Surrogate-model predictions (not calculations):

## Ba2NiAl7 (P-4m2)
ML-DFT-r2SCAN results
bulk modulus: 56 GPa

## NbPd4Ni (Cmmm)
ML-DFT-r2SCAN results
bulk modulus: 201 GPa

## Sr2ZnFeN (P-43m)
ML-DFT-r2SCAN results
bulk modulus: 56 GPa

## Pt4AgBi (F-43m)
ML-DFT-r2SCAN results
bulk modulus: 180 GPa